Estimates, from a fitted model

# ML-estimated characteristic Debye temperature [K]; ML-estimated enthalpy of formation [eV/at.]; ML-estimated shear modulus [gigapascals]
La3B4Pd4 280, -0.61, 44
LaNi2B2N 460, -0.73, 76
La0.97Sm0.03FeAsO0.85 309, -1.92, 44
intermetallic Ba0.52Pr0.48Pb3 132, -0.52, 17
intermetallic Re7Yb3 214, -0.16, 61
Sr4Sn 168, -0.39, 10
TaOSi 463, -1.62, 130
intermetallic Tm2CdGa2 267, -0.60, 45